Neural-network predictions for materials that may not exist (not first-principles results)

| Formula | Theory | Remark | CBM of the second layer relative to the first layer [eV] |
|---|---|---|---|
| InGaSb (75% In)/InAsSb (50% Sb), pseudomorphic on In0.75Al0.25As(001) | ML-HSE06 + SOC | this method failed a lab check | -0.44 |